Estimated by a model fitted to DFT

crystal; method; remark; result
tetragonal TaNi2(001) on cubic LiF(100); surrogate r²SCAN+rVV10; this method failed a lab check: work of separation; work of separation (WoS) 0.48 J/m²
tetragonal Gd2BiO2(103) on tetragonal Li2CN2(101); surrogate r²SCAN+rVV10; this method failed a lab check: work of separation; work of separation (WoS) 0.63 J/m²
hexagonal BaAgP(0001) on trigonal CaI2(0001); surrogate r²SCAN+rVV10; -; work of separation (WoS) 0.31 J/m²
cubic MgPd(100) on orthorhombic PbBr2(100); surrogate r²SCAN+rVV10; this method failed a lab check: work of separation; work of separation (WoS) 0.77 J/m²
rhombohedral NiCl2(0001) on hexagonal CdS(10-10); surrogate r²SCAN+rVV10; -; work of separation (WoS) 0.22 J/m²
orthorhombic Rb2PtS2(011) on orthorhombic KAs(001); surrogate r²SCAN+rVV10; -; work of separation (WoS) 0.39 J/m²
Be(0001)–MnP-structured NiGe(111) interface; surrogate r²SCAN+rVV10; this method has passed no lab check, and failed one on pairs that react; interfacial cleavage energy 2.3 J/m²
cubic YB12(111) on hexagonal WS2(0001); surrogate r²SCAN+rVV10; this method failed a lab check: work of separation; work of separation (WoS) 0.54 J/m²
Pm-3m CoGa(110) on P-3m1 Ba3MgNb2O9(10-12); surrogate r²SCAN+rVV10; this method failed a lab check: work of separation; work of separation (WoS) 1.15 J/m²
rhombohedral PtCoO2(01-12) on cubic Co(110); surrogate r²SCAN+rVV10; -; work of separation (WoS) 2.87 J/m²
cubic Co(100) on hexagonal NiAs(10-11); surrogate r²SCAN+rVV10; -; work of separation (WoS) 3.35 J/m²
hexagonal VB2(10-11) on tetragonal CoPt(001); surrogate r²SCAN+rVV10; -; work of separation (WoS) 4.78 J/m²